Estimated by a model fitted to DFT

Pt(100) (Fm-3m) covered by TmAu(110) (Pm-3m) was studied in estimated r²SCAN+rVV10, where its work of separation W_sep equals 4.6 J/m².

Within estimated r²SCAN+rVV10, BaTiO3(110) (P4mm) covered by CrN(100) (Fm-3m) is found to have a work of separation W_sep of 1.3 J/m².

Ru5Si3(010) (Pbam) covered by Ag3Sn(100) (Pmmn) was studied in estimated r²SCAN+rVV10, where its work of separation W_sep equals 2.5 J/m².

KHoS2(10-14) (R-3m) covered by K2Te(110) (Fm-3m) was studied in estimated r²SCAN+rVV10, where its work of separation W_sep equals 0.4 J/m².

the Al-terminated aluminium diboride-structured AlB2(0001)–K(110) interface was studied in estimated r²SCAN+rVV10 (remark: this method has passed no lab check, and failed one on pairs that react), where its work of separation W_sep equals 0.8 J/m².

Sc2C(01-11) (P-3m1) covered by HfN(100) (Fm-3m) was studied in estimated r²SCAN+rVV10, where its work of separation W_sep equals 3.5 J/m².

Within estimated r²SCAN+rVV10, Fm-3m ScSb(100) on P6/mmm YbSi2(11-20) is found to have a work of separation W_sep of 1.1 J/m².

Within estimated r²SCAN+rVV10, Ni2B(101) (I4/mcm) covered by Co(0001) (P63/mmc) is found to have a work of separation W_sep of 4.2 J/m².

Within estimated r²SCAN+rVV10, P4/mmm TaRu(101) on Fm-3m Rh2P(100) is found to have a work of separation W_sep of 5.2 J/m².

RuSb2(101) (Pnnm) covered by YPtSb(100) (F-43m) was studied in estimated r²SCAN+rVV10, where its work of separation W_sep equals 2.1 J/m².

Within estimated r²SCAN+rVV10, Pb(111) on HfO2(101) (tetragonal zirconia structure) (remark: this method failed a lab check: a work of adhesion's change between two substrates) is found to have a work of separation W_sep of 0.5 J/m².

IrSi(010) (Pnma) covered by V(111) (Im-3m) was studied in estimated r²SCAN+rVV10, where its work of separation W_sep equals 4.7 J/m².